Estimates, from a fitted model

Columns: ML-estimated index of refraction; ML-estimated Debye temperature [K]; ML-estimated polycrystalline Young's modulus [GPa]; ML-estimated band-gap energy [eV]; ML-estimated thermal conductivity [W/(cm K)]
CaLiF3: 1.4 548 106 11.51 0.0376
cubic K$_6$S$_2$BrO$_8$F (Fm$\bar{3}$m): 1.5 280 33.1 6.51 0.0089
Cs$_2$CrAgF$_6$: 1.6 234 48.1 3.76 0.0071
K$_2$NiS$_2$O$_{14}$H$_{12}$: 1.5 367 33.4 5.11 0.0134
LaAgO$_2$: 2.1 250 73 3.60 0.0475
CrSbO$_3$: 2.4 442 167 1.98 0.0318
Lu$_3$Ga$_5$O$_{12}$: 1.9 505 234 4.93 0.074
orthorhombic ErScSe$_3$ (Pnma): 3.0 247 82 1.41 0.0135
SmTmO3: 2.0 403 192 5.43 0.0219
CsTiBrO$_5$: 1.9 279 54 3.45 0.0103
BaSb$_4$O$_7$: 2.1 232 48.5 2.96 0.0176
Rb$_8$Re$_3$S$_2$O$_{11}$: 1.8 191 33.0 2.76 0.0106
BeZrSi$_3$O$_9$: 1.7 685 187 7.20 0.058
LiCuMoBrO$_4$: 2.0 278 51 2.07 0.0237
K0.2Na0.8LiBeF4: 1.3 408 44.8 10.44 0.0213
PrNdO$_3$: 2.1 377 153 4.58 0.0203